| Formula | Symmetry | Method | ρλ product along the best axis [×10⁻¹⁶ Ω m²] |
|---|---|---|---|
| Al₂Si₃Zr₃ | P6̄2m | ML-r2SCAN meta-GGA | 31.5 |
| Ba5ZnAl2 | P4/mmm | ML-r2SCAN meta-GGA | 28.6 |